Machine-learning estimates, not calculations

surrogate r²SCAN+rVV10 run on In₂O₃ (100) (Ia3̄) on top of NaI (100) (Fm3̄m) finished: work of separation = 0.97 J m-2
surrogate r²SCAN+rVV10 run on P21/c Ba2TiO4(001) on P-3m1 Sm2O2Se(01-11) finished: work of separation = 0.79 J m-2
surrogate r²SCAN+rVV10 run on Ti(0001) on KBr(110) (rock salt structure) (remark: this method failed a lab check: a work of adhesion's change between two substrates) finished: work of separation = 0.68 J m-2
surrogate r²SCAN+rVV10 run on CaMg₂Sb₂ (0001) (P3̄m1) on top of Sr₂NBr (0001) (R3̄m) finished: work of separation = 0.36 J m-2
surrogate r²SCAN+rVV10 run on Pt (100) (Fm3̄m) on top of RuAl (110) (Pm3̄m) finished: work of separation = 4.78 J m-2
surrogate r²SCAN+rVV10 run on Fd-3m NdPt2(111) on I4/mcm W5Si3(101) finished: work of separation = 3.91 J m-2
surrogate r²SCAN+rVV10 run on Fd-3m LaRu2(110) on P-6m2 MoP(10-11) finished: work of separation = 3.79 J m-2
surrogate r²SCAN+rVV10 run on LaRh (010) (Cmcm) on top of W₂B (211) (I4/mcm) finished: work of separation = 2.83 J m-2